Neural-network predictions for real and hypothetical materials (not simulated directly):

| Crystal | Space group | System | Theory | Remark | Result |
|---|---|---|---|---|---|
| Sc$_2$ZrO$_5$ | C2/c, #15 | (10$\bar{1}$) surface | ML-r²SCAN+rVV10 | - | ionization potential 6.81 eV |
| AlF$_3$ | R$\bar{3}$c, #167 | S atom occupying a F lattice site (S$_\text{F}$) | ML-r²SCAN with HSE06 band edges | further charges may be stable | transition level above valence band (+1/0) 3.74 eV |
| TiCoZnSb$_2$ | Pmn2$_1$, #31 | (010) surface | ML-r²SCAN+rVV10 | - | surface energy 1.02 J/m2 |
| Sr$_2$Zn$_3$Sn$_5$ | Ibam, #72 | - | ML-r²SCAN | - | bulk modulus 50.2 GPa |
| CaCuIn$_4$ | Cmcm, #63 | - | ML-r²SCAN | - | resistivity at 300 K 16.2 μΩ cm |
| ZnAlGaO$_4$ | Imma, #74 | (001) surface | ML-r²SCAN+U | - | ionization potential 6.59 eV |
| amorphous Ti52Zr39Al9 oxide | - | - | ML-r²SCAN with HSE06's shift | a learned potential made the glass; this method failed a lab check | estimated Tauc gap 4.21 eV |
| Si$_{25}$B$_{18.1}$O$_{16.5}$N$_{40.4}$ glass | - | - | ML-r²SCAN | a learned potential made the glass | static dielectric constant 6.29 |